These calculated values have been blurred a little, so none is exact

wurtzite GaN (space group P63mc), C on N's site next to Sc on Ga's site by approximate hybrid DFT (HSE06) -> binding energy of the complex for E_F = E_v + E_g/2 (positive = bound) -1.01 eV
monoclinic HfO₂ (space group P2₁/c, monoclinic), (Va_{O}–W_{Hf}) defect complex by approximate hybrid DFT (HSE06) (remark: some electrons of W_Hf–v_O(-3) may be the host's own) -> transition level ε(3-/2-) measured from the VBM 5.01 eV
alpha-Al₂O₃, (Va_{Al}–Ge_{Al}) defect complex by approximate hybrid DFT (HSE06) (remark: Ge_Al–v_Al(+2) can rearrange into a lower defect; the host may rearrange around Ge_Al–v_Al(+2); Ge_Al–v_Al can rearrange into a lower defect; the host may rearrange around v_Al(+1); v_Al can rearrange into a lower defect) -> binding energy of the complex for Ge_{Al}¹⁺ + Va_{Al}¹⁺ → (Ge_{Al}-Va_{Al})²⁺ (positive = bound) 0.18 eV
monoclinic ZrO₂, (Si_{Zr}–Nb_{Zr}) defect complex by approximate hybrid DFT (HSE06) (remark: some electrons of Nb_Zr–Si_Zr(-2) may be the host's own) -> transition level ε(3-/2-) measured from the VBM 4.83 eV